# Output of a DFT surrogate for possibly hypothetical materials

Task: estimate the ML-r²SCAN on a learned potential's paths result for interstitial carbon diffusion in C4H4N4O in P2_1/c (ion charge: 2, path: the easiest).
Answer: migration barrier 0.73 eV

Task: estimate the ML-r²SCAN on a learned potential's paths result for O migration by the vacancy mechanism in C5H2N2O6U in C2/c (charge: -2, path: the easiest).
Answer: migration barrier 0.92 eV

Q: What does ML-r²SCAN on a learned potential's paths give for rubidium diffusion via vacancies in RbAsSe2 in C2/c (ion charge: 2, path: the easiest)?
A: The migration barrier is 0.42 eV.

Q: What does ML-r²SCAN+rVV10 on a learned potential's paths give for sulfur diffusion via vacancies in Ge10As4PS16 in P-3m1 (path: the easiest)?
A: The migration barrier is 1.11 eV.

Q: What does ML-r²SCAN on a learned potential's paths give for Rh migration by the vacancy mechanism in Mn13AlGe3Rh in P4/nmm (path: the easiest)?
A: The migration barrier is 2.18 eV.

Q: What does ML-r²SCAN on a learned potential's paths give for Si migration by the interstitial mechanism in Cs2Si in P-1 (path: the easiest)?
A: The migration barrier is 0.58 eV.

Q: What does ML-r²SCAN on a learned potential's paths give for indium diffusion via vacancies in InCa2SbO6 in P2_1/c (ion charge: 2, path: the easiest)?
A: The migration barrier is 2.72 eV.

Q: What does ML-HSE06 on a learned potential's paths give for Zn migration by the vacancy mechanism in ZnV2O6 in C2/m (charge: 2, path: the easiest)?
A: The migration barrier is 0.66 eV.